| crystal | method | electron barrier [eV] |
|---|---|---|
| NiAl(110) on Nb2O5(110) (B-type pentoxide structure) | ML-r²SCAN+rVV10 with HSE06 band edges | 0.69 |
| Zr-terminated SrZrO3 (101) covered by Al3Sc (111) | ML-r²SCAN+rVV10 with HSE06 band edges | 1.44 |